Surrogate-model predictions

| formula | theory | remark | work of separation [J/m²] |
|---|---|---|---|
| tetragonal TaAs (001) covered by γ-Ni (111) | surrogate r2SCAN+rVV10 | - | 4.94 |
| Zn (0001) in contact with LaAlO₃ (101̄4) | surrogate r2SCAN+rVV10 | this method failed a lab check: a work of adhesion's change between two substrates | 0.81 |
| tetragonal PbTiO₃ (210) covered by rhombohedral LiPb (112̄0) | surrogate r2SCAN+rVV10 | this method failed a lab check: work of separation | 1.29 |
| I4/mmm Sr2ZnN2(001) on Pbam Pb3O4(100) | surrogate r2SCAN+rVV10 | - | 0.99 |
| cubic Mg₂Ge (110) covered by orthorhombic TiSi (110) | surrogate r2SCAN+rVV10 | this method failed a lab check: work of separation | 1.62 |
| Pca21 PtGeSe(010) on P4/nmm PbClF(001) | surrogate r2SCAN+rVV10 | - | 0.46 |
| Pm-3m CuAu3(111) on Im-3m Fe(100) | surrogate r2SCAN+rVV10 | - | 2.99 |
| body-centered cubic Li (110) covered by B2 SmRh (111) | surrogate r2SCAN+rVV10 | - | 2.02 |
| V (110) in contact with rock salt-type TaN (001) | surrogate r2SCAN+rVV10 | this method has passed no lab check, and failed one on pairs that react | 3.94 |
| tetragonal ThOTe (001) covered by trigonal SrMg₂Bi₂ (0001) | surrogate r2SCAN+rVV10 | - | 0.42 |
| tetragonal Ti₄O₅ (101) covered by hexagonal Pr (0001) | surrogate r2SCAN+rVV10 | - | 2.94 |
| C2/m NbTe2(20-1) on Ibam SiS2(100) | surrogate r2SCAN+rVV10 | this method failed a lab check: work of separation | 0.15 |
| NaCl-type NaI (100) covered by orthorhombic Si₂CN₄ (100) | surrogate r2SCAN+rVV10 | - | 0.48 |
| Na(110) on Mo5Si3(101) (W5Si3 structure) | surrogate r2SCAN+rVV10 | this method has passed no lab check, and failed one on pairs that react | 1.52 |
| tetragonal Zr₃Te (100) covered by cubic Fe (100) | surrogate r2SCAN+rVV10 | - | 3.31 |
| monoclinic Nb₂O₅ (100) covered by rhombohedral IrF₃ (011̄2) | surrogate r2SCAN+rVV10 | - | 1.57 |